1. Al alloyed with As (T = 650 K): ML-r²SCAN Gibbs free energy of grain boundary segregation -0.5 eV
2. Al alloyed with Pt (T = 700 K): ML-r²SCAN Gibbs free energy of grain boundary segregation -0.6 eV
3. W alloyed with Tl (T = 600 K): ML-r²SCAN Gibbs free energy of grain boundary segregation -1.9 eV
4. O in Ag at 400 K: ML-r²SCAN Gibbs free energy of grain boundary segregation -0.4 eV
5. Ag alloyed with O (T = 600 K): ML-r²SCAN Gibbs free energy of grain boundary segregation -0.4 eV
6. Al alloyed with Ca (T = 800 K): ML-r²SCAN Gibbs free energy of grain boundary segregation -1.1 eV
7. Cu alloyed with Tl (T = 400 K): ML-r²SCAN Gibbs free energy of grain boundary segregation -0.8 eV
8. Ti alloyed with Pt (T = 400 K): ML-r²SCAN Gibbs free energy of grain boundary segregation -0.4 eV